| Formula | Space group | Method | Density of states at the Fermi level [per eV per atom] |
|---|---|---|---|
| orthorhombic Pb₈Ir₃In₃Mg₁₂Sr₁₀ | #35 | ML-r2SCAN | 0.471 |
| tetragonal Ga₄V₂Sc | #139 | ML-r2SCAN | 0.332 |
| Pr6Mg23C | Fm-3m | ML-r2SCAN | 0.643 |
| LaCuIn | Imma | ML-r2SCAN | 0.617 |